# ML estimates for materials that may not exist (not simulated directly)

ML-r2SCAN+rVV10 and r2SCAN gives BiSb7O12 (space group C2/m) a valence-band Fröhlich constant of 5.0.

ML-r2SCAN meta-GGA gives the scandium manganese nickel silicide ScMnNiSi2 (space group #119) a cohesive energy Ec of 4.93 eV per atom.

ML-r2SCAN meta-GGA gives the magnesium nickel silicide Mg2Ni4Si3 (space group #64) a DOS spin polarization at EF of -1 %.

ML-r2SCAN+rVV10 gives Ba6IrGe (space group R-3m) an electrical resistivity times electron mean free path (ρ·λ) for transport along the best axis of 45.0 ×10⁻¹⁶ Ω m².